Learned estimates of DFT results for possibly hypothetical materials

Crystal	Functional	Remark	Separation work [J m⁻²]
Pd (001) on top of wolframite-structured MgWO4 (−111)	ML-r2SCAN+rVV10	this method failed a lab check	0.94
Cd(0001) on BeO(11−20) (wurtzite structure)	ML-r2SCAN+rVV10	this method failed a lab check	0.39
Bi (0001) on top of MnP-structured NiGe (210)	ML-r2SCAN+rVV10	this method failed a lab check	0.93
Ni (001) on top of ζ-Fe2N-structured Mo2C (111)	ML-r2SCAN+rVV10	this method failed a lab check	4.08
Cd(0001) on TiO2-ended BaTiO3(001) (cubic perovskite structure)	ML-r2SCAN+rVV10	this method failed a lab check	0.73
Ni (111) on top of TiSi2 (111) (C54 type)	ML-r2SCAN+rVV10	this method failed a lab check	3.93
Pt3Sn (111) on top of rock salt-structured TaC (001)	ML-r2SCAN+rVV10	this method failed a lab check	2.55
CuAu (101) on top of antifluorite-structured Li2O (111)	ML-r2SCAN+rVV10	this method failed a lab check	0.65